Surrogate-model predictions

According to ML-predicted HSE06, a nearest-neighbor pair of a Li interstitial and an O atom occupying an As site in ZB GaAs has a binding energy (Fermi level at the valence band's top) of -0.14 eV.
At the estimated HSE06 level, an extra, interstitial Li atom beside a Co interstitial in wurtzite GaN (P63mc) shows a neutral binding energy of -0.18 eV.
According to ML-predicted r2SCAN, vacancy-mediated Ga_N (V_N partner) in WC-type TaN has a hopping barrier for long-range diffusion of 5.06 eV.
According to ML-predicted HSE06, substitutional arsenic on the indium sublattice beside arsenic replacing an indium atom in zinc-blende InP (F-43m) (remark: shallow levels aren't counted) has a transition level above valence band (+1/0) of 0.91 eV.